Estimates, from a fitted model

# ML-estimated thermionic work function [eV]; ML-estimated volume modulus [gigapascals]; ML-estimated linear thermal expansion coefficient [10⁻⁶/K]; ML-estimated total thermal conductivity [W m⁻¹ K⁻¹]; ML-estimated highest phonon frequency [cm-1]
La<sub>0.73</sub>Sr<sub>0.27</sub>B<sub>6</sub> 2.51 169 5.7 60 1179
KFeBr4 (potassium iron bromide) 5.04 12.1 29 1.16 273
Nd0.4Sr0.6TiO3 3.98 161 11 2.35 800
Ba<sub>0.4</sub>Sr<sub>0.6</sub>Si<sub>2</sub> 3.18 45.1 13 15.5 438
TlBi0.67Sb0.33Te2 (R-3m) 4.74 35.6 19 0.77 117
La<sub>0.18</sub>Sr<sub>0.82</sub>B<sub>6</sub> 2.73 162 5.6 16.4 1215
RbZr<sub>2</sub>Se<sub>6</sub> 3.57 25.1 19 2.20 271
Mg<sub>2</sub>B<sub>5</sub> 3.59 142 6.4 80 854
Sr<sub>5</sub>Zr<sub>2</sub>IrN<sub>7</sub> 2.47 95 10 2.24 763
Cs2MgHCl5 4.08 16.0 37 0.65 950
Ge<sub>0.2</sub>Al<sub>0.8</sub> 4.28 78 18 62 320
InGeSe<sub>3</sub> 5.30 38.2 12 1.47 323
MgSnS<sub>2</sub> (Pnma, #62) 4.66 47.1 14 1.73 334
CrTeS<sub>4</sub> 5.16 33.7 14 2.04 421
NaPd2 3.48 103 17 51 247
Ga<sub>3</sub>Cr<sub>6</sub>AsCu<sub>3</sub>Se<sub>15</sub> 5.17 59 10 1.78 310